According to ML-DD-r²SCANH with spin-orbit coupling, Ag2La2TeS3 in C2 has an estimated band gap of 2.11 eV.

According to ML-r²SCAN+rVV10, PbSn10Nb2O27 in C2/m has a hole effective mass m_h* of 2.13 mₑ.

At the ML-HSE06+SOC level, In0.125Ga0.875As0.8125P0.1875/AlxGa1−xAs (x = 0.25), coherently strained to (001)-oriented Ge (remark: this method failed a lab check) shows an E_c(Al0.25Ga0.75As) - E_c(In0.125Ga0.875As0.8125P0.1875) of 0.21 eV.

According to ML-HSE06, Cu2Mg2Ba3Ge4 in P-3m1 has an estimated band gap of 0.00 eV.

At the ML-r²SCAN+rVV10 level, Cd3Hg8CuTe12 in P1 shows a B_0 of 43.9 GPa.

At the ML model of the study of a defect (r²SCAN, against HSE06's band edges) level, the Al_Si defect in SiC in P63mc (remark: further charges may be stable) shows a ΔE_f of the defect at midgap under optimal growth conditions for its formation of 0.67 eV.

At the ML-r²SCAN+rVV10 level, PbS(100) (Fm-3m)/CuGaSe2(110) (I-42d) (remark: this method failed a lab check) shows a W_sep of 0.46 J/m2.

According to ML-r2SCAN, the (10-14) norsethite BaMgC2O6 surface in R-3c has an E_surf of 0.46 J/m2.

At the ML-r2SCAN level, Li2Co2Ni2As5Pd5 in Pmm2 shows a plasma frequency ω_p of 3.08 eV.

At the ML-r2SCAN level, Ag6Ni3CoSc8 in Pbca shows a B_0 of 95 GPa.

At the ML-r²SCAN+D4 level, the (01-11) AuBiTe3Cl surface in P-3m1 shows a work function φ of 5.17 eV.

According to ML-r2SCAN, Pb3Sr2O8 in P63mc (T/K = 300) has a lattice thermal conductivity κ_l in the absence of isotopic disorder of 3.06 W/m·K.

At the ML-r2SCAN level, the (01-12) ZnCaO2 surface in P3121 shows an E_surf of 1.07 J/m2.

According to ML-r2SCAN, NbPt in contact with a-Al2O3 (remark: a learned potential made the glass) has a work of separation with slabs frozen at the interface geometry of 2.26 J/m2.

At the ML-HSE06 level, Y2CaRb2Te5 in P-1 shows an estimated band gap of 2.06 eV.

According to an ML model of the study of adsorption in HSE06 (starting from r²SCAN's structures), the (10-17) Zn3AgCa4 surface in R-3m has a N adsorption energy (HSE06) of -0.60 eV.

At the ML model of a learned potential level, non-crystalline lanthanum silicon yttrium oxide (Si/(La+Si+Y) = 0.39, Y/(La+Si+Y) = 0.11) shows a ρ_mass of 4.89 g cm⁻³.

According to ML-r²SCAN+rVV10 with HSE06 band edges, F-43m BN(110) on I-42d MgSiAs2(101) has an E_v(BN) - E_v(MgSiAs2) of -2.62 eV.

At the ML-r²SCAN+rVV10 level, Pt(111) on Al-ended V2AlC(0001) (211 MAX structure) (remark: this method failed a lab check) shows a W_sep of 4.81 J/m2.

At the ML-r2SCAN level, titanium containing dissolved hafnium at 600 kelvin shows a free energy of solute segregation to grain boundaries of -0.14 eV.

According to ML-r2SCAN, CoIr in contact with a-HfSiO4 (remark: a learned potential made the glass) has a work of separation with slabs frozen at the interface geometry of 1.09 J/m2.

At the ML-r²SCAN+rVV10 level, CaMg2As2(0001) (P-3m1)/RbHoSe2(0001) (R-3m) (remark: this method failed a lab check) shows a W_sep of 0.18 J/m2.

At the ML-r2SCAN level, the (10-14) AlScO3 surface in R-3c (from the bulk band edges) shows an IP of 7.51 eV.

At the ML-r²SCAN+rVV10 level, non-crystalline silicon aluminum boron oxide (Al/(Si+Al+B) = 0.22, B/(Si+Al+B) = 0.17) (remark: a learned potential made the glass) shows a mass density ρ_m of 2.24 g cm⁻³.